Provenance: each value below was estimated by a machine-learned model emulating the named method, and none was calculated or measured. Some random noise has been added.

Method: ML-r2SCAN+rVV10; property: film-substrate work of separation (including relaxation, with the impurity remaining on the surface where it is more stable); structure: an interface holding 7.1 F atoms per square nanometre between Zn (0001) and Al-terminated 211 MAX-structured Ti2AlC (0001) (remark: this method has passed no lab check, and failed one on pairs that react); value: 0.7 J m⁻².
We consider the Tl (0001)/B-terminated CuAl2-structured W2B (001) interface with C at 2.4 atoms per nm² (remark: this method has passed no lab check, and failed one on pairs that react), for which the ML-r2SCAN+rVV10 work of separation after relaxation is about 1.38 J m⁻².
The ML-r2SCAN value of the work of separation (relaxed separated slabs minus the joined interface, per unit area, with the impurity on its preferred side) for Bi (0001) on molybdenum disilicide-structured MoSi2 (110) with a sheet density of 2.4e14 B atoms per cm² where the two meet (remark: not checked against measurements) is 0.79 J m⁻².
Question: For an interface holding 8.2 O atoms per square nanometre between Ir (111) and B-type pentoxide-structured Ta2O5 (110) (remark: not checked against measurements), what is the relaxed adhesion energy (work per area to split the interface, minimized over which surface keeps the impurity) in ML-r2SCAN? Answer: about 0.4 J m⁻².
For reference, the ML-r2SCAN+rVV10 interfacial work of separation (both surfaces relaxed, impurity retained by the one that binds it more strongly) for the Tl (0001)/rock salt-structured ZrC (001) interface with 13.2 Cl atoms per square nanometre (remark: this method has passed no lab check, and failed one on pairs that react) is 0.82 J m⁻².
Here the work of separation (relaxed, with the impurity staying on whichever surface gives the lower energy) for the Au (111)/rutile-structured RuO2 (110) stack with Cl at 6.8 atoms per nm² between the layers (remark: this method has passed no lab check, and failed one on pairs that react) is given by ML-r2SCAN+rVV10 as 1.0 J m⁻².
